Estimates for ideal, clean interfaces

film of orthorhombic Rh2S3 (100) on orthorhombic MoO3 (100) by estimated r2SCAN+rVV10 => work of separation 0.3 J/m2
Im-3m Li(110) on F-43m AlSb(110) by estimated r2SCAN+rVV10 (remark: this method failed a lab check: work of separation) => work of separation 1.33 J/m2
film of cubic ZrN (100) on cubic ZnS (100) by estimated r2SCAN+rVV10 (remark: this method failed a lab check: work of separation) => work of separation 1.41 J/m2
film of orthorhombic BaCl2 (001) on monoclinic La2SiO5 (10-1) by estimated r2SCAN+rVV10 => work of separation 0.78 J/m2
film of tetragonal OsAl2 (001) on orthorhombic ThSe2 (100) by estimated r2SCAN+rVV10 => work of separation 0.99 J/m2
film of orthorhombic CrB (010) on hexagonal Ti (0001) by estimated r2SCAN+rVV10 => work of separation 5.66 J/m2
film of tetragonal AgAlTe2 (103) on hexagonal MoS2 (0001) by estimated r2SCAN+rVV10 => work of separation 0.22 J/m2
Pd (001) deposited on MoO3 (100) (molybdite type) by estimated r2SCAN+rVV10 (remark: this method failed a lab check: a work of adhesion's change between two substrates) => work of separation 0.98 J/m2
film of hexagonal Hf3Al3C5 (0001) on hexagonal Y5Ge3 (10-10) by estimated r2SCAN+rVV10 => work of separation 2.68 J/m2
film of cubic YPd3 (100) on rhombohedral RbLaSe2 (10-14) by estimated r2SCAN+rVV10 (remark: this method failed a lab check: work of separation) => work of separation 1.26 J/m2
film of orthorhombic TaIrTe4 (001) on hexagonal Mg (10-10) by estimated r2SCAN+rVV10 => work of separation 0.62 J/m2
film of cubic Ca (100) on cubic Co2MnGa (100) by estimated r2SCAN+rVV10 => work of separation 2.59 J/m2